Rough figures, taken from calculations and perturbed at random

formula & symmetry & case & theory & result \\
\hline
monoclinic HfO2 & - & Zr_Hf substitutional defect and the Sr_Hf substitutional defect side by side & approximate HSE06 & position of the -1/-2 level above the VBM 0.58 eV \\
β-Ga2O3 & - & Zr substituting for Ga as a nearest neighbour of S at a site normally held by O & approximate HSE06 & ε(+3/+1) referenced to the valence band edge 1.43 eV \\
HfZrO4 & Pc & Sc_Hf-Ti_Hf pair, an ordered alloy & approximate HSE06 & thermodynamic charge transition level (0/-1) from the valence band 0.91 eV \\